{"formula": "amorphous Te oxynitride with 20% N", "xc": "an ML model of a learned potential", "dens. [g/cm^3]": 4.73}
{"formula": "amorphous Se-Ge-Sb (9 at.% Ge and 8 at.% Sb, balance Se)", "xc": "an ML model of a learned potential", "dens. [g/cm^3]": 4.30}
{"formula": "amorphous silicon tantalum lanthanum oxide (Si0.64Ta0.19La0.17O2.01)", "xc": "an ML model of a learned potential", "dens. [g/cm^3]": 3.91}
{"formula": "amorphous Si32.2Al3Ti1.8O44.1N18.9", "xc": "an ML model of a learned potential", "dens. [g/cm^3]": 2.58}
{"formula": "amorphous Ge32.9Ti3.2O47.3N16.6", "xc": "an ML model of a learned potential", "dens. [g/cm^3]": 3.74}
{"formula": "amorphous Si-Sr-Y-O (cation ratio Si:Sr:Y = 82:10:8)", "xc": "an ML model of a learned potential", "dens. [g/cm^3]": 2.65}
{"formula": "amorphous Te-Sb-Se (33 at.% Sb and 12 at.% Se, balance Te)", "xc": "an ML model of a learned potential", "dens. [g/cm^3]": 5.91}
{"formula": "amorphous silicon yttrium tantalum titanium oxide (Si0.46Y0.3Ta0.13Ti0.11O1.915)", "xc": "an ML model of a learned potential", "dens. [g/cm^3]": 4.06}
{"formula": "amorphous Te-Ge-Si-S (30 at.% Ge, 27 at.% Si and 8 at.% S, balance Te)", "xc": "an ML model of a learned potential", "dens. [g/cm^3]": 4.34}
{"formula": "amorphous Al21.3Si8.1Ta6.6Mg2.7O49N12.3", "xc": "an ML model of a learned potential", "dens. [g/cm^3]": 4.00}
{"formula": "amorphous Se-Te-Ga-Rh (31 at.% Te, 10 at.% Ga and 8 at.% Rh, balance Se)", "xc": "an ML model of a learned potential", "dens. [g/cm^3]": 4.95}
{"formula": "amorphous Si68Mg32 oxynitride with 35% N", "xc": "an ML model of a learned potential", "dens. [g/cm^3]": 2.72}
{"formula": "amorphous silicon magnesium titanium oxide (Si0.67Mg0.22Ti0.11O1.78)", "xc": "an ML model of a learned potential", "dens. [g/cm^3]": 2.44}
{"formula": "amorphous As24Si17Ge20S39", "xc": "an ML model of a learned potential", "dens. [g/cm^3]": 3.02}
{"formula": "amorphous Se-Ge-Sb-Te (23 at.% Ge, 19 at.% Sb and 7 at.% Te, balance Se)", "xc": "an ML model of a learned potential", "dens. [g/cm^3]": 4.83}
{"formula": "amorphous As31Sb4Se65", "xc": "an ML model of a learned potential", "dens. [g/cm^3]": 4.34}
{"formula": "amorphous As59Sr41 oxide", "xc": "an ML model of a learned potential", "dens. [g/cm^3]": 4.10}
{"formula": "amorphous Se-Ge (11 at.% Ge, balance Se)", "xc": "an ML model of a learned potential", "dens. [g/cm^3]": 4.01}
{"formula": "amorphous Si-Sr-O (cation ratio Si:Sr = 83:17)", "xc": "an ML model of a learned potential", "dens. [g/cm^3]": 2.61}
{"formula": "amorphous As82Al13Ti5 oxide", "xc": "an ML model of a learned potential", "dens. [g/cm^3]": 3.41}
{"formula": "amorphous magnesium aluminum titanium oxide (Mg0.65Al0.29Ti0.06O1.205)", "xc": "an ML model of a learned potential", "dens. [g/cm^3]": 3.00}
{"formula": "amorphous Si21Ta14O40.9N24", "xc": "an ML model of a learned potential", "dens. [g/cm^3]": 4.84}
{"formula": "amorphous Sr36.8Si7.5Sc5.5O30.6N19.6", "xc": "an ML model of a learned potential", "dens. [g/cm^3]": 4.14}
{"formula": "amorphous silicon yttrium lanthanum tantalum oxide (Si0.51Y0.23La0.15Ta0.11O1.865)", "xc": "an ML model of a learned potential", "dens. [g/cm^3]": 4.29}